Estimated by a model fitted to DFT

With ML-r2SCAN+rVV10, we obtain for a CaWO$_4$(001)/Bi$_2$Te$_3$(0001) stack a work of separation per unit area of 0.25 J m-2.
With ML-r2SCAN+rVV10, we obtain for a HfW$_2$(100)/GeS(001) stack (remark: this method failed a lab check: work of separation) a work of separation per unit area of 3.27 J m-2.